Neural-network predictions (not calculations):

| formula | symmetry | theory | volume per atom [A^3/atom] |
|---|---|---|---|
| orthorhombic ordered CaAl2.5Ga1.5 | Cmmm, No. 65 | ML-r2SCAN | 20.2 |
| Mn6RuRh | P4/mmm | ML-r2SCAN | 13.9 |
| Cs2Na3H5 | C2/m | ML-r2SCAN | 21.3 |
| Sr6La2Y3Ga6Fe3 | Cmcm | ML-r2SCAN | 29.0 |
| ZnSn2 | I4122 | ML-HSE06 | 25.5 |
| KAg3Br6 | Cmmm | ML-r2SCAN+rVV10 | 28.7 |
| La2MnGe3PdRh3 | Pm | ML-r2SCAN | 18.8 |
| rhombohedral KNaScSbSe4 | R-3m, No. 166 | ML-r2SCAN+rVV10 | 26.0 |